Estimates, from a fitted model

Columns: ML-estimated static dielectric constant; ML-estimated band gap [eV]; ML-estimated volume modulus [GPa]; ML-estimated Debye temperature θ_D [K]
Re2HgH2O9 | 7.1, 3.4, 26, 184
Ba3LaP3O12 | 10.4, 7.1, 80, 390
Ti0.25Ir0.0025Zr0.2475Hf0.25Sn0.25O2 | 27.5, 3.6, 180, 490
Ca3GeSeI2O5 | 8.9, 3.7, 47, 266
SrCuGeH2O5 | 8.8, 3.1, 67, 403
Ba3Cd6Ag6Sb2P6 | 21.3, 0.70, 54, 219
KTa0.71Sb0.29O3 | 51, 3.8, 130, 463
Sr4SbPO | 24.3, 1.5, 49, 270
ZrNb2NiO8 | 24.0, 2.9, 180, 509
NiCrS4 | 14.6, 0.50, 80, 416
K3ScCo3F12 | 7.2, 4.2, 60, 397
Ca4YFe3O10 | 18.5, 2.2, 140, 490
LaAl3Te12Bi4 | 58, 0.41, 33, 164
Y0.6Ho0.4I3 | 6.9, 3.4, 14, 122
Ba2GdTaO6 | 38.5, 4.6, 150, 388
In0.66Al0.34N | 11.0, 2.2, 160, 490